Neural-network predictions for known or invented materials (not calculations):

ZrTi7O16 (Immm), point defect V_Zr⁰, Zr-rich conditions | ML-r²SCAN | defect formation energy: 14.08 eV
MgZnSe2 (Cm), 300 K | ML-r2SCAN+rVV10 | lattice thermal conductivity κ_l in the absence of isotopic disorder: 12.4 W/m·K
Y2Ga2CuAuHg2 (Pmmm), (011) surface | ML-r2SCAN+rVV10 | electron work function: 4.01 eV
Tl(0001)/AlF3(10−10) interface | ML-r2SCAN+rVV10 (remark: this method failed a lab check) | work of separation: 0.19 J m-2
cubic ZnS(110)/trigonal MgO2H2(0001) | ML-r2SCAN+rVV10 (remark: this method failed a lab check) | work of separation: 0.24 J m-2
a-Si0.88Mg0.12O1.187N0.462 | ML-r2SCAN+rVV10 (remark: a learned potential made the glass) | E_form: -2.35 eV atom⁻¹
Li6Zn3N4(10-11) slab (P-3m1) | ML-r²SCAN | ionization energy: 2.85 eV
Ag(001)/corundum-type Ga2O3(11−20) interface | ML-r2SCAN+rVV10 with HSE06 band edges | electron barrier height: 0.55 eV
Ag2BeSnS4 (I-4), point defect Ni_Sn | ML-HSE06 (remark: further charges may be stable) | (-1/0) level relative to the valence band maximum: 0.46 eV
RaSnO3 (Pm-3m), migration of the oxygen vacancy, ion charge: -2, path: the easiest | ML-r2SCAN on a learned potential's paths | E_mig: 0.93 eV
La8ZnFe2Ru (P2/m) | ML-r²SCAN | formation energy per atom: -0.01 eV atom⁻¹
TbTi4N6 (Cmcm), point defect V_N⁰, N-rich conditions | ML-r²SCAN | defect formation energy: 2.80 eV
a-Si81C14H5 (at.%, 2.420 g/cm3) | ML-r²SCAN (remark: a learned potential made the glass) | static relative permittivity ε_r: 17.5
LiSi2N3 (Cmc21), Co on Li's site | ML-r2SCAN with HSE06 band edges (remark: further charges may be stable) | (-1/0) level relative to the valence band maximum: 5.00 eV
Mo3HSF23 (P42mc) | ML-r²SCAN | electronic dielectric constant: 2.12
Sc2W3Ag4 (Aea2) | ML-r²SCAN | bare plasma frequency ω_pl: 3.50 eV
a-(La2O3)0.418(Ta2O5)0.189(SiO2)0.361(Sc2O3)0.033 | ML-r²SCAN (remark: a learned potential made the glass) | E_form: -3.40 eV atom⁻¹
NdCu2Ge2 (I4/mmm) | ML-PBEsol | formation energy per atom: -0.59 eV atom⁻¹
VRh/3C-SiC(100) | ML-r²SCAN | energy per unit interface area: 1.28 J m-2
CsVO(PO4) (P212121) | ML-r2SCAN+U | formation energy per atom: -2.56 eV atom⁻¹
P4/nmm Bi2OS2(001) on Fm-3m MgO(100) | ML-r2SCAN+rVV10 (remark: this method failed a lab check) | work of separation: 0.44 J m-2
CaHfSiO5 (P1) | ML-HSE06 | formation energy per atom: -3.33 eV atom⁻¹
CuAl3Sb2Te2 (C2/m) | ML-r²SCAN | ion-clamped dielectric constant (r²SCAN): 9.4
a-(SiO2)0.81(La2O3)0.119(B2O3)0.071 | ML-r2SCAN+rVV10 (remark: a learned potential made the glass) | E_form: -3.09 eV atom⁻¹